Approximate values: calculated results with some random noise added.

The approximate DFT (r2SCAN) Ea for diffusion for Pt-vacancy-assisted migration of Pt-site Ni in cubic Pt (platinum) (Fm-3m, fcc) is 1.78 eV.
The Ea for diffusion that approximate DFT (r2SCAN) assigns to Pd migration by the vacancy mechanism in Ta (Im-3m, bcc, on Ta's site, paired with a vacancy of Ta) is about 3.7 eV.
Within approximate DFT (r2SCAN), the Ea for diffusion for Ag-vacancy-assisted migration of Ag-site vanadium in cubic Ag (elemental silver) (Fm-3m, fcc) comes to 1.5 eV.
For Al-vacancy-assisted migration of Al-site Mo in cubic Al (aluminum) (Fm-3m, fcc), the Ea for diffusion expected from approximate DFT (r2SCAN) is 3.77 eV.
Result for Ru-vacancy-assisted migration of Ru-site Pt in hexagonal Ru (ruthenium metal) (P63/mmc, hcp), approximate DFT (r2SCAN) level, Ea for diffusion: 4.79 eV.
Using approximate DFT (r2SCAN), we find that the Ea for diffusion for Au-vacancy-assisted migration of Au-site Ge in cubic Au (gold) (Fm-3m, fcc) is 0.7 eV.
[approximate DFT (r2SCAN)] The Ea for diffusion for Au-vacancy-assisted migration of Au-site Zr in cubic Au (gold) (Fm-3m, fcc) is 1.42 eV.
Method: approximate DFT (r2SCAN); property: Ea for diffusion; structure: Zr migration by the vacancy mechanism in Au (Fm-3m, fcc, on Au's site, paired with a vacancy of Au); value: about 1.9 eV.
Approximate DFT (r2SCAN) predicts the Ea for diffusion for Pt-vacancy-assisted migration of Pt-site Ru in cubic Pt (platinum) (Fm-3m, fcc) (remark: The final single points moved r2SCAN's barrier by -0.27 eV, so it depends on the k-points, or on which electronic state a run finds) to be about 2.1 eV.
Here the Ea for diffusion for Ti-vacancy-assisted migration of Ti-site In in hexagonal Ti (titanium) (P63/mmc, hcp) is given by approximate DFT (r2SCAN) as about 2.81 eV.
The approximate DFT (r2SCAN) result for the Ea for diffusion of Ir-vacancy-assisted migration of Ir-site Au in cubic Ir (iridium) (Fm-3m, fcc) is about 3.59 eV.
This section concerns Ta migration by the vacancy mechanism in Ru (P63/mmc, hcp, on Ru's site, paired with a vacancy of Ru), whose Ea for diffusion in approximate DFT (r2SCAN) is 4.8 eV.
In the case of Cu migration by the vacancy mechanism in Ag (Fm-3m, fcc, on Ag's site, paired with a vacancy of Ag), the Ea for diffusion from approximate DFT (r2SCAN) is about 1.46 eV.
Result for Au-vacancy-assisted migration of Au-site Cu in cubic Au (gold) (Fm-3m, fcc), approximate DFT (r2SCAN) level, Ea for diffusion: 0.97 eV.
For reference, the approximate DFT (r2SCAN) Ea for diffusion for Pt migration by the vacancy mechanism in W (Im-3m, bcc, on W's site, paired with a vacancy of W) is 5.17 eV.
If approximate DFT (r2SCAN) is used for Cu-vacancy-assisted migration of Cu-site Pt in cubic Cu (copper) (Fm-3m, fcc), the resulting Ea for diffusion is about 2.3 eV.
The approximate DFT (r2SCAN) number for the Ea for diffusion of Al-vacancy-assisted migration of Al-site Ag in cubic Al (aluminum) (Fm-3m, fcc) is 1.43 eV.
The entry for Pd migration by the vacancy mechanism in Ir (Fm-3m, fcc, on Ir's site, paired with a vacancy of Ir) records the approximate DFT (r2SCAN) Ea for diffusion as about 4.0 eV.
